Estimates for ideal, clean interfaces

At the ML-predicted r²SCAN+rVV10 level, trigonal GaPO4(0001) on top of orthorhombic Ca3VN3(010) shows a work of separation (WoS) of 2.6 J/m^2.
At the ML-predicted r²SCAN+rVV10 level, Fm-3m AgCl(100) on F-43m GaN(100) shows a work of separation (WoS) of 1.7 J/m^2.
According to ML-predicted r²SCAN+rVV10, orthorhombic CaAg(010) on top of MAX-phase V2GaC(0001) has a work of separation (WoS) of 2.2 J/m^2.
According to ML-predicted r²SCAN+rVV10, rhombohedral ZnPtF6(01-12) on top of orthorhombic Ca2Ga2O5(010) has a work of separation (WoS) of 1.3 J/m^2.
According to ML-predicted r²SCAN+rVV10, cubic GaSb(110) on top of SiO2(100) (I-42d) has a work of separation (WoS) of 1.4 J/m^2.
According to ML-predicted r²SCAN+rVV10, P4/mmm NbRu(101) on P63/mmc TaS2(0001) has a work of separation (WoS) of 2.5 J/m^2.
According to ML-predicted r²SCAN+rVV10, Fd-3m TiW(110) [bcc (110)] on I-42d ZnSiAs2(110) (remark: this method failed a lab check: work of separation) has a work of separation (WoS) of 2.9 J/m^2.
According to ML-predicted r²SCAN+rVV10, hexagonal Nb2GaC(0001) on top of hexagonal Mg(0001) has a work of separation (WoS) of 3.2 J/m^2.
According to ML-predicted r²SCAN+rVV10, orthorhombic Nb3B4(001) on top of orthorhombic Ca2SnO4(101) (remark: this method failed a lab check: work of separation) has a work of separation (WoS) of 1.8 J/m^2.
According to ML-predicted r²SCAN+rVV10, tetragonal Ti5Se4(110) on top of tetragonal Sr3Ti2O7(001) (remark: this method failed a lab check: work of separation) has a work of separation (WoS) of 0.8 J/m^2.
At the ML-predicted r²SCAN+rVV10 level, P63/mmc SrAgP(0001) on R-3m Ca2PI(0001) shows a work of separation (WoS) of 1.3 J/m^2.
According to ML-predicted r²SCAN+rVV10, P63/mmc Cd(0001) on Pmmn RuB2(100) has a work of separation (WoS) of 1.9 J/m^2.
At the ML-predicted r²SCAN+rVV10 level, the Pb(001)–V-terminated V3Si(111) interface (remark: this method has passed no lab check, and failed one on pairs that react) shows an interfacial cleavage energy of 2.3 J/m^2.
According to ML-predicted r²SCAN+rVV10, the Ni(111)–LaInO3(001) interface (remark: this method failed a lab check: a work of adhesion's change between two substrates) has an interfacial cleavage energy of 1.9 J/m^2.
According to ML-predicted r²SCAN+rVV10, C49 ZrSi2(001) on top of cubic LaS(100) has a work of separation (WoS) of 1.4 J/m^2.
At the ML-predicted r²SCAN+rVV10 level, Fd-3m LaNi2(111) on Fm-3m PtIn2(110) shows a work of separation (WoS) of 2.3 J/m^2.
According to ML-predicted r²SCAN+rVV10, Im-3m V(110) on P4/mmm PdHg(110) has a work of separation (WoS) of 3.4 J/m^2.
At the ML-predicted r²SCAN+rVV10 level, fcc Th(100) on top of antifluorite Rh2P(100) shows a work of separation (WoS) of 4.6 J/m^2.
According to ML-predicted r²SCAN+rVV10, cubic Ba3SnO(100) on top of hexagonal ZnO(11-20) (remark: this method failed a lab check: work of separation) has a work of separation (WoS) of 1.7 J/m^2.
According to ML-predicted r²SCAN+rVV10, cubic V3Si(100) on top of cubic LuS(100) has a work of separation (WoS) of 2.1 J/m^2.
At the ML-predicted r²SCAN+rVV10 level, fcc Pd(111) on top of cubic V3Sb(110) shows a work of separation (WoS) of 5.3 J/m^2.
According to ML-predicted r²SCAN+rVV10, hcp Lu(10-10) on top of rhombohedral RbNdSe2(0001) (remark: this method failed a lab check: work of separation) has a work of separation (WoS) of 0.3 J/m^2.
According to ML-predicted r²SCAN+rVV10, WC-type MoP(10-11) on top of rhombohedral KPrS2(10-14) (remark: this method failed a lab check: work of separation) has a work of separation (WoS) of 1.2 J/m^2.
At the ML-predicted r²SCAN+rVV10 level, Pb(001) on TaN-ended Ta2N(11−21) (ε-Fe2N structure) (remark: this method has passed no lab check, and failed one on pairs that react) shows an interfacial cleavage energy of 1.9 J/m^2.